(611)-oriented Co₃Ta₃Sb₄ surface (space group I4̄3d, No. 220), from the bulk band edges | ML-HSE06 | IP 4.95 eV
glassy Sn₀.₅₄Al₀.₂₅Ba₀.₂₁O₁.₆₆ | ML-r2SCAN+rVV10 (remark: a learned potential made the glass) | modulus of elasticity in tension 95 GPa
Dy₂SrO₄ (space group Amm2, No. 38) | ML-HSE06 | electronic contribution to the dielectric constant 3.72
Al₂GeSe (space group I4̄2d, No. 122), Si substitutional on Al | ML-DD-RSH-CAM (remark: further charges may be stable) | transition level ε(0/+) measured from the VBM 1.67 eV